Surrogate-model predictions

crystal  space group  case  theory  remark  transition level above valence band (+3/+2) [eV]
β-gallia  C2/m  chromium-indium pair (Cr(i)–In(Ga))  ML-predicted HSE06  shallow levels aren't counted  1.33